Values estimated by a neural network for real and hypothetical materials:

Calculations on TiLa/a-SiO₂ with ML-r2SCAN meta-GGA (remark: a learned potential made the glass; this method failed a lab check) yield a gate electrode EWF of 3.1 eV.
Calculations on crystalline TaRh/a-HfO₂ with ML-r2SCAN meta-GGA (remark: a learned potential made the glass; this method failed a lab check) yield a gate electrode EWF of 4.1 eV.
Calculations on NbPt/a-ZrO₂, interfacial oxygen 4.5 nm⁻² with ML-r2SCAN meta-GGA (remark: a learned potential made the glass; this method failed a lab check) yield a gate electrode EWF of 4.3 eV.
With ML-r2SCAN meta-GGA, we obtain for largely disordered AlHf/a-ZrO₂ (remark: a learned potential made the glass; this method failed a lab check) a gate electrode EWF of 3.7 eV.
Calculations on Mo₃Lu/a-Al₂O₃ with ML-r2SCAN meta-GGA (remark: a learned potential made the glass; this method failed a lab check) yield a gate electrode EWF of 3.6 eV.
Calculations on Tc₃Mo/a-HfSiO₄ with ML-r2SCAN meta-GGA (remark: a learned potential made the glass; this method failed a lab check) yield a gate electrode EWF of 4.3 eV.
With ML-r2SCAN meta-GGA, we obtain for Ag₃Ga/a-ZrO₂ (remark: a learned potential made the glass; this method failed a lab check) a gate electrode EWF of 4.0 eV.
Calculations on largely disordered SrZr on amorphous HfSiO4 with 4.5 O/nm² between them with ML-r2SCAN meta-GGA (remark: a learned potential made the glass; this method failed a lab check) yield a gate electrode EWF of 3.6 eV.
Calculations on Cr₃Zr/a-SiO₂ with ML-r2SCAN meta-GGA (remark: a learned potential made the glass; this method failed a lab check) yield a gate electrode EWF of 3.7 eV.
Calculations on Si3Ir on amorphous Al2O3 with 4.5 O/nm² between them with ML-r2SCAN meta-GGA (remark: a learned potential made the glass; this method failed a lab check) yield a gate electrode EWF of 4.1 eV.
Calculations on crystalline Ti3Zn on amorphous Al2O3 with 4.5 O/nm² between them with ML-r2SCAN meta-GGA (remark: a learned potential made the glass; this method failed a lab check) yield a gate electrode EWF of 3.8 eV.
Calculations on largely disordered Zn₃Hf/a-Al₂O₃ with ML-r2SCAN meta-GGA (remark: a learned potential made the glass; this method failed a lab check) yield a gate electrode EWF of 3.8 eV.
Calculations on crystalline Mg3Bi on amorphous ZrO2 with ML-r2SCAN meta-GGA (remark: a learned potential made the glass; this method failed a lab check) yield a gate electrode EWF of 3.5 eV.
Calculations on Mg₃Al/a-ZrO₂ with ML-r2SCAN meta-GGA (remark: a learned potential made the glass; this method failed a lab check) yield a gate electrode EWF of 3.5 eV.
Calculations on crystalline Mo₃La/a-Al₂O₃, interfacial oxygen 7 nm⁻² with ML-r2SCAN meta-GGA (remark: a learned potential made the glass; this method failed a lab check) yield a gate electrode EWF of 3.3 eV.
With ML-r2SCAN meta-GGA, we obtain for largely disordered LaPt/a-Al₂O₃ (remark: a learned potential made the glass; this method failed a lab check) a gate electrode EWF of 3.3 eV.
With ML-r2SCAN meta-GGA, we obtain for largely disordered Sc₃V/a-ZrO₂, interfacial oxygen 7 nm⁻² (remark: a learned potential made the glass; this method failed a lab check) a gate electrode EWF of 3.5 eV.
With ML-r2SCAN meta-GGA, we obtain for GaSn/a-ZrO₂ (remark: a learned potential made the glass; this method failed a lab check) a gate electrode EWF of 4.1 eV.
With ML-r2SCAN meta-GGA, we obtain for largely disordered AlCd/a-ZrO₂ (remark: a learned potential made the glass; this method failed a lab check) a gate electrode EWF of 3.6 eV.
With ML-r2SCAN meta-GGA, we obtain for TlV/a-Al₂O₃, interfacial oxygen 4.5 nm⁻² (remark: a learned potential made the glass; this method failed a lab check) a gate electrode EWF of 4.5 eV.
With ML-r2SCAN meta-GGA, we obtain for Ga₃Pt/a-Al₂O₃ (remark: a learned potential made the glass; this method failed a lab check) a gate electrode EWF of 3.9 eV.
With ML-r2SCAN meta-GGA, we obtain for crystalline Ta₃Mo/a-ZrO₂ (remark: a learned potential made the glass; this method failed a lab check) a gate electrode EWF of 3.7 eV.
With ML-r2SCAN meta-GGA, we obtain for Sb3Ca on amorphous SiO2 (remark: a learned potential made the glass; this method failed a lab check) a gate electrode EWF of 3.4 eV.
Calculations on Co₃Mo/a-HfO₂ with ML-r2SCAN meta-GGA (remark: a learned potential made the glass; this method failed a lab check) yield a gate electrode EWF of 4.2 eV.
With ML-r2SCAN meta-GGA, we obtain for largely disordered BaW on amorphous HfO2 with 4.5 O/nm² between them (remark: a learned potential made the glass; this method failed a lab check) a gate electrode EWF of 3.2 eV.
Calculations on CaMo/a-SiO₂ with ML-r2SCAN meta-GGA (remark: a learned potential made the glass; this method failed a lab check) yield a gate electrode EWF of 3.0 eV.
With ML-r2SCAN meta-GGA, we obtain for Nb3Pb on amorphous SiO2 (remark: a learned potential made the glass; this method failed a lab check) a gate electrode EWF of 4.2 eV.
With ML-r2SCAN meta-GGA, we obtain for crystalline V₃Hf/a-HfO₂ (remark: a learned potential made the glass; this method failed a lab check) a gate electrode EWF of 3.6 eV.
Calculations on crystalline NbAlN2 on amorphous ZrO2 with ML-r2SCAN meta-GGA (remark: a learned potential made the glass; this method failed a lab check) yield a gate electrode EWF of 3.8 eV.
With ML-r2SCAN meta-GGA, we obtain for Ba3Ti on amorphous Al2O3 (remark: a learned potential made the glass; this method failed a lab check) a gate electrode EWF of 3.3 eV.
Calculations on largely disordered HfPb/a-ZrO₂ with ML-r2SCAN meta-GGA (remark: a learned potential made the glass; this method failed a lab check) yield a gate electrode EWF of 3.6 eV.
Calculations on crystalline Cu₃Mo/a-HfO₂, interfacial oxygen 7 nm⁻² with ML-r2SCAN meta-GGA (remark: a learned potential made the glass; this method failed a lab check) yield a gate electrode EWF of 5.1 eV.